Values estimated by a neural network (not calculations)

Crystal & Space group & System & Method & Migration barrier [eV] \\
\hline
SrGeOSe2 & P212121 & O migration by the vacancy mechanism, charge: -2, path: the easiest & ML-r2SCAN on a learned potential's paths & 0.61 \\
KRbNaFeO$_3$ & C2/m, no. 12 & O vacancy diffusion, ion charge: -2, path: the easiest & ML-r2SCAN on a learned potential's paths & 0.69 \\
Ba$_4$Ta$_5$Fe$_5$O$_{18}$ & P6$_3$mc, no. 186 & O vacancy diffusion, path: the easiest & ML-r2SCAN on a learned potential's paths & 1.21 \\
GaTaO$_4$ & Pbcn, no. 60 & O vacancy diffusion, ion charge: -2, path: the easiest & ML-HSE06 on a learned potential's paths & 1.32 \\
BeTe & F-43m & Te migration by the vacancy mechanism, charge: -2, path: the easiest & ML-HSE06 on a learned potential's paths & 2.37 \\
VRe$_4$N$_3$ & P-6m2, no. 187 & N vacancy diffusion, path: the easiest & ML-r2SCAN on a learned potential's paths & 2.84 \\
TmYBi$_2$ & R-3m, no. 166 & Y vacancy diffusion, path: the easiest & ML-r2SCAN on a learned potential's paths & 2.31 \\
C$_{16}$H$_{20}$O$_3$ & P-1, no. 2 & O vacancy diffusion, ion charge: -2, path: the easiest & ML-HSE06 on a learned potential's paths & 1.19 \\